Machine-learning estimates, not calculations

quartz (SiO2) (P3221), rhenium–fluorine defect pair (ReSi–FO) by ML-estimated HSE06 (remark: shallow levels aren't counted) → (2+/+) charge transition level below the CBM 4.95 eV